| Crystal | Symmetry | Case | Theory | Ionization potential [eV] |
|---|---|---|---|---|
| rhombohedral K3Li4CaP3 (potassium lithium calcium phosphide) | R-3, rhombohedral | (3-1-21) slab | ML-r2SCAN | 2.42 |
| K2Ba5Nb8O26 | Immm | (110) surface | ML-r²SCAN+rVV10 | 5.55 |
| tetragonal KCaAs (potassium calcium arsenide) | P4/nmm, tetragonal | (001) slab | ML-r²SCAN+rVV10 | 2.61 |
| cubic Zn3SrTe4 (zinc strontium telluride) | P-43m, cubic | (100) slab | ML-r2SCAN | 5.37 |
| orthorhombic CaPbTi2O6 (calcium lead titanium oxide) | Pmc2_1, orthorhombic | (110) slab | ML-r2SCAN | 5.85 |
| tetragonal K2PdGe5S12 (100) | P4/mbm, tetragonal | - | ML-r2SCAN | 5.49 |
| monoclinic Au3BN4 (010) | Cm, monoclinic | - | ML-r2SCAN | 5.34 |
| Zn2Ni11O13 | Immm | (011) surface | ML-r²SCAN+U | 4.86 |
| P2O5 | P21/m | (001) surface | ML-r²SCAN+D4 | 9.75 |
| orthorhombic CdSe (cadmium selenide) | Pnma, orthorhombic | (100) slab | ML-r²SCAN+rVV10 | 5.98 |
| monoclinic LaSP4 (100) | P2_1/m, monoclinic | - | ML-r2SCAN | 4.62 |
| trigonal Pb2Sb2Te2Se3 (10-10) | P-3m1, trigonal | - | ML-r²SCAN+rVV10 | 4.93 |
| monoclinic AlIF4 (101) | P2_1/c, monoclinic | - | ML-r2SCAN | 7.59 |
| orthorhombic SrY2O4 (strontium yttrium oxide) | Cmcm, orthorhombic | (010) slab | ML-r2SCAN | 4.77 |
| La2ZrS5 | Pnma | (100) surface | ML-r²SCAN+rVV10 | 5.46 |
| monoclinic Al5As3Se3 (001) | Cm, monoclinic | - | ML-r2SCAN | 5.86 |